These calculated values have been blurred a little, so none is exact.

For the binding energy E_b for neutral defects (energy cost of separating the pair) for F on O's site next to Hf on Zr's site in monoclinic ZrO2 (P21/c), the approximate HSE06 value is -0.26 eV.
Approximate HSE06 binding energy E_b for neutral defects (energy cost of separating the pair) for a complex of Cl on the Te site and Ga on the Cd site in zinc-blende cadmium telluride: about 1.08 eV.
[approximate HSE06] The binding energy E_b for neutral defects (energy cost of separating the pair) for a complex of H at an interstitial site and H at an interstitial site in wurtzite aluminum nitride is about 3.81 eV.
In this work, the binding energy E_b for neutral defects (energy cost of separating the pair) for Li on Be's site next to interstitial H in wurtzite BeO (P63mc) at the approximate HSE06 level is 6.46 eV.
When a complex of F on the O site and H at an interstitial site in IGZO (P2/m, #10, alloy in an ordered configuration) is treated with approximate HSE06, the binding energy E_b for neutral defects (energy cost of separating the pair) is 0.0 eV.
The approximate HSE06 prediction for the binding energy E_b for neutral defects (energy cost of separating the pair) of Se on Si's site next to a vacancy of Si in diamond cubic Si (Fd-3m) is 2.3 eV.
For a system consisting of a complex of Ca on the Al site and Zn on the Al site in w-aluminum nitride, the approximate HSE06 binding energy E_b for neutral defects (energy cost of separating the pair) is about 0.3 eV.
The predicted binding energy E_b for neutral defects (energy cost of separating the pair) for a complex of Sr on the Hf site and Sr on the Hf site in polar orthorhombic hafnia (Pca2_1, #29), using approximate HSE06, is 0.23 eV.
As for Li on Be's site next to Li on Be's site in wurtzite BeO (P63mc), the binding energy E_b for neutral defects (energy cost of separating the pair) with approximate HSE06 comes out at 0.29 eV.
The predicted binding energy E_b for neutral defects (energy cost of separating the pair) for Hf on Al's site next to Mg on Al's site in α-Al2O3 (R-3c), using approximate HSE06, is 7.13 eV.
Here the binding energy E_b for neutral defects (energy cost of separating the pair) for N on O's site next to N on O's site in Cu2O (Pn-3m) is given by approximate HSE06 as about 0.1 eV.
In the case of a complex of Li on the Zn site and H at an interstitial site in IGZO (P2/m, #10, alloy in an ordered configuration), the binding energy E_b for neutral defects (energy cost of separating the pair) from approximate HSE06 is 3.34 eV.
Note that the approximate HSE06 binding energy E_b for neutral defects (energy cost of separating the pair) for a complex of Ge on the La site and Si on the La site in hexagonal lanthana is 2.71 eV.
If approximate HSE06 is used for a complex of Mo on the W site and O on the Se site in 2H-tungsten diselenide, the resulting binding energy E_b for neutral defects (energy cost of separating the pair) is about -0.2 eV.
For interstitial F next to interstitial H in wurtzite GaN (P63mc) (remark: F_i–H_i can rearrange into a lower defect; F_i can rearrange into a lower defect), approximate HSE06 gives the binding energy E_b for neutral defects (energy cost of separating the pair) as about 4.1 eV.
Within approximate HSE06, the binding energy E_b for neutral defects (energy cost of separating the pair) for a complex of Be on the Ga site and S on the O site in beta-gallium(III) oxide comes to about 0.96 eV.
Question: For a complex of Al on the Si site and F on the O site in hafnium orthosilicate (I4_1/amd, #141), what is the binding energy E_b for neutral defects (energy cost of separating the pair) in approximate HSE06? Answer: about 6.48 eV.
